compound, space group, case, functional, remark, result
ordered CdTe0.125Se0.125S0.75, R3m, -, ML-r2SCAN+rVV10, without LO-TO splitting, highest phonon wavenumber at q = 0 (without LO–TO splitting) 294 1/cm
In, I4/mmm, dilute Al solute, ML-DFT-r2SCAN, -, heat of solution with respect to the pure elemental solute 0.55 eV
BaNiSi, P4/nmm, -, ML-r2SCAN+rVV10, -, rigidity modulus 15.4 GPa
TiSnO3, R-3, -, ML-r2SCAN+rVV10, -, ΔH_f -2.55 eV/atom
C15H11F2NO, P-1, -, "ML-r2SCAN+rVV10, averaged at 300 K", -, average hole effective mass 9.7 mₑ
In5Sn2Bi, Pbam, -, ML-DFT-r2SCAN, -, unscreened plasma frequency 6.76 eV
P4mm BaTiO3(100) on P-3m1 Cs2PtC2(10-10), -, -, ML-r2SCAN+rVV10 with HSE06 band edges, -, valence-band edge of BaTiO3 above that of Cs2PtC2 -3.14 eV
ScMnGa, Imma, "Ga_Mn–Mn_Ga double antisite, charge: 0", ML-DFT-r2SCAN, -, energy required to interchange two atoms on nearby lattice sites 0.23 eV